Machine-learning estimates, not calculations

## 6H SiC(0001)B on R-3m LiRhO2(0001)
estimated r2SCAN+rVV10 results
ideal work of separation: 2.15 J m⁻²

## Li(110) grown on CaZrO3(010)
estimated r2SCAN+rVV10 results
remark: this method failed a lab check: work of separation
ideal work of separation: 1.11 J m⁻²

## InAs(100) grown on Ba3TiS5(001)
estimated r2SCAN+rVV10 results
ideal work of separation: 0.88 J m⁻²

## P4/nmm InBi(001) on P4132 Nb3Al2C(100)
estimated r2SCAN+rVV10 results
ideal work of separation: 2.05 J m⁻²

## Im-3m Na(100) on P42/mnm IrO2(100)
estimated r2SCAN+rVV10 results
ideal work of separation: 2.71 J m⁻²

## Sn(110) grown on CaCd2P2(10-11)
estimated r2SCAN+rVV10 results
remark: this method failed a lab check: work of separation
ideal work of separation: 0.67 J m⁻²

## V2GaC(0001) grown on AlPO4(0001)
estimated r2SCAN+rVV10 results
remark: this method failed a lab check: work of separation
ideal work of separation: 2.42 J m⁻²

## P-3m1 CaI2(0001) on I41/a CaWO4(112)
estimated r2SCAN+rVV10 results
ideal work of separation: 0.24 J m⁻²

## CoSi2(111) grown on Cu3Au(110)
estimated r2SCAN+rVV10 results
ideal work of separation: 2.82 J m⁻²

## Fm-3m Ca(111) on Pm-3m NbO(110)
estimated r2SCAN+rVV10 results
ideal work of separation: 1.75 J m⁻²

## P-421c Pd4S(100) on I4/mmm SrO2(001)
estimated r2SCAN+rVV10 results
remark: this method failed a lab check: work of separation
ideal work of separation: 0.93 J m⁻²

## Au(100) grown on SnNb2O6(100)
estimated r2SCAN+rVV10 results
remark: this method failed a lab check: work of separation
ideal work of separation: 0.82 J m⁻²

## interface between Al(001) and Sn-terminated CaSnO3(010) (orthorhombic perovskite structure)
estimated r2SCAN+rVV10 results
remark: this method failed a lab check: a work of adhesion's change between two substrates
ideal work of separation: 2.48 J m⁻²

## P42/mnm TaO2(100) on I4/mcm Nb5Ge3(110)
estimated r2SCAN+rVV10 results
ideal work of separation: 2.26 J m⁻²

## P42/mnm IrO2(110) on P-3m1 CaMg2N2(0001)
estimated r2SCAN+rVV10 results
remark: this method failed a lab check: work of separation
ideal work of separation: 1.79 J m⁻²

## Be(10-10) grown on SiO2(110) (I-42d)
estimated r2SCAN+rVV10 results
remark: this method failed a lab check: work of separation
ideal work of separation: 1.89 J m⁻²